compound, symmetry, functional, remark, result
ordered Ag2Se0.5S0.5, "P4mm, no. 99", ML-r2SCAN meta-GGA, -, electron effective mass 0.266 m_e
amorphous Nb46Ga28Sn26 oxide, -, ML-r2SCAN meta-GGA, a learned potential made the glass, static dielectric constant 16.0